Machine-learning estimates, not calculations

We ran ML-HSE06 on the nearest-neighbour pair of the Li-on-Al substitution and the Y_Al substitutional defect in theta-Al2O3 (remark: shallow levels aren't counted) and found that its depth of the -1/-2 level below the CBM is 4.81 eV.